Learned estimates of DFT results for real and hypothetical materials (not simulated directly)

[ML-r2SCAN meta-GGA] (111̄)-oriented GeRuSiO₆ surface (P2₁, monoclinic): ionization potential = 6.57 eV
[ML-r2SCAN and HSE06] Na2CaF4 (P21/c): εs = 7.0
[ML-r2SCAN+rVV10] ordered Cs₀.₄K₀.₆NbCl₆ (F4̄3m, cubic): conduction-band effective mass = 5.0 mₑ
[ML-r2SCAN meta-GGA] Y6Mg6N4Se7Br2F2 (C2/m), (20-3) surface: ionization potential = 4.90 eV
[ML-r2SCAN+rVV10 with HSE06 band edges] WSi₂N₄ monolayer supported on RhTe₂ (remark: this method failed a lab check): n-type Schottky barrier = 2.03 eV
[ML-r2SCAN meta-GGA] Mn₆V₅Ge (Cmmm, orthorhombic): incompressibility = 93 GPa
[ML-r2SCAN meta-GGA] KErTe₂O₆ (Pnma, orthorhombic): isotopically pure average lattice thermal conductivity at 300 K (r2SCAN, BTE) = 1.09 W/mK
[ML-r2SCAN+rVV10] (100)-oriented Nb₂SeS₂ surface (C2, monoclinic): γ_surf = 0.70 J/m²